Surrogate-model predictions

P63/mcm Hf5Ge3(10-10) on Pnma CsPbBr3(010) by ML-predicted r²SCAN+rVV10 (remark: this method failed a lab check: work of separation) → interface separation energy 1.8 J/m2
orthorhombic K<sub>2</sub>PtS<sub>2</sub>(011)/hexagonal AlN(10-10) interface by ML-predicted r²SCAN+rVV10 → interface separation energy 0.7 J/m2
CsCl-type HoHg(100)/trigonal Ti<sub>6</sub>O(0001) interface by ML-predicted r²SCAN+rVV10 → interface separation energy 3.2 J/m2
I4/mcm BaTe2(112) on P-3m1 La2O3(0001) by ML-predicted r²SCAN+rVV10 → interface separation energy 0.7 J/m2
C2 Ni5Ge3(100) on Pm-3m TbMg(110) by ML-predicted r²SCAN+rVV10 → interface separation energy 3.1 J/m2
C15 NdPt<sub>2</sub>(110)/β-K<sub>2</sub>SO<sub>4</sub>(001) interface by ML-predicted r²SCAN+rVV10 (remark: this method failed a lab check: work of separation) → interface separation energy 0.9 J/m2
Im-3m Ta(110) on R-3m RbHoS2(11-20) by ML-predicted r²SCAN+rVV10 (remark: this method failed a lab check: work of separation) → interface separation energy 1.6 J/m2
Pm-3m VTc(111) on P63/mcm Y5Ge3(0001) by ML-predicted r²SCAN+rVV10 → interface separation energy 3.3 J/m2
B20 PdGa(110)/orthorhombic NiGe(101) interface by ML-predicted r²SCAN+rVV10 → interface separation energy 2.6 J/m2
trigonal CdAs<sub>2</sub>O<sub>6</sub>(10-10)/ε-ZnO<sub>2</sub>H<sub>2</sub>(001) interface by ML-predicted r²SCAN+rVV10 → interface separation energy 1.4 J/m2
WC-type MoP(10-11)/P-AuBr(001) interface by ML-predicted r²SCAN+rVV10 (remark: this method failed a lab check: work of separation) → interface separation energy 1 J/m2
Sr(111) on Ti-terminated CaTiO<sub>3</sub>(010) by ML-predicted r²SCAN+rVV10 (remark: this method failed a lab check: a work of adhesion's change between two substrates) → work of interfacial separation per unit area 1.9 J/m2
orthorhombic Pd<sub>3</sub>Te<sub>2</sub>(021)/tetragonal TiGa<sub>3</sub>(101) interface by ML-predicted r²SCAN+rVV10 → interface separation energy 2.4 J/m2
tetragonal Ni<sub>2</sub>B(101)/rhombohedral RbTmS<sub>2</sub>(10-11) interface by ML-predicted r²SCAN+rVV10 (remark: this method failed a lab check: work of separation) → interface separation energy 1.2 J/m2
fcc Pd(100)/cubic RbI(100) interface by ML-predicted r²SCAN+rVV10 (remark: this method failed a lab check: work of separation) → interface separation energy 0.7 J/m2
P63/mmc Dy(0001) on Pnnm PtGe2(101) by ML-predicted r²SCAN+rVV10 → interface separation energy 3.2 J/m2
Bi(0001) on RuO2(101) (rutile structure) by ML-predicted r²SCAN+rVV10 (remark: this method has passed no lab check, and failed one on pairs that react) → work of interfacial separation per unit area 0.8 J/m2
Pm-3m NiAl(110) on P3121 GeO2(10-11) by ML-predicted r²SCAN+rVV10 (remark: this method failed a lab check: work of separation) → interface separation energy 1.9 J/m2
monoclinic ScNbO<sub>4</sub>(110)/orthorhombic Sr<sub>2</sub>SnS<sub>4</sub>(010) interface by ML-predicted r²SCAN+rVV10 → interface separation energy 0.8 J/m2
tetragonal TiAl<sub>3</sub>(101)/TaN(10-10) (P-6m2) interface by ML-predicted r²SCAN+rVV10 → interface separation energy 2.7 J/m2
orthorhombic Nb<sub>2</sub>C(100)/rhombohedral MnTiO<sub>3</sub>(10-14) interface by ML-predicted r²SCAN+rVV10 (remark: this method failed a lab check: work of separation) → interface separation energy 2.4 J/m2
cubic BaMoO<sub>3</sub>(110)/cubic PbTe(110) interface by ML-predicted r²SCAN+rVV10 (remark: this method failed a lab check: work of separation) → interface separation energy 0.7 J/m2
hexagonal YB<sub>2</sub>(10-11)/L12 HfIr<sub>3</sub>(110) interface by ML-predicted r²SCAN+rVV10 → interface separation energy 4.4 J/m2
cubic C(100)/cubic RbI(100) interface by ML-predicted r²SCAN+rVV10 → interface separation energy 0.3 J/m2
trigonal Sb<sub>2</sub>Te(0001)/tetragonal Ag<sub>4</sub>SiO<sub>4</sub>(101) interface by ML-predicted r²SCAN+rVV10 (remark: this method failed a lab check: work of separation) → interface separation energy 0.9 J/m2
I4/m Nb4N5(001) on Fm-3m CaO(100) by ML-predicted r²SCAN+rVV10 (remark: this method failed a lab check: work of separation) → interface separation energy 1.3 J/m2
P63/mmc MnSb(10-11) on C2/m Ni3Sn4(20-1) by ML-predicted r²SCAN+rVV10 → interface separation energy 2.2 J/m2
Pnma ZrPtGe(100) on Im-3m Li(100) by ML-predicted r²SCAN+rVV10 → interface separation energy 2.5 J/m2
Pm-3m ThTe(110) on P63/mmc MoTe2(0001) by ML-predicted r²SCAN+rVV10 (remark: this method failed a lab check: work of separation) → interface separation energy 0.8 J/m2
trigonal Ag<sub>2</sub>F(10-10)/hexagonal YCuO<sub>2</sub>(11-20) interface by ML-predicted r²SCAN+rVV10 (remark: this method failed a lab check: work of separation) → interface separation energy 1.6 J/m2
body-centered tetragonal In(001)/hexagonal BaAgSb(0001) interface by ML-predicted r²SCAN+rVV10 (remark: this method failed a lab check: work of separation) → interface separation energy 1 J/m2
Al(001) on NiSi(210) by ML-predicted r²SCAN+rVV10 (remark: this method has passed no lab check, and failed one on pairs that react) → work of interfacial separation per unit area 2.6 J/m2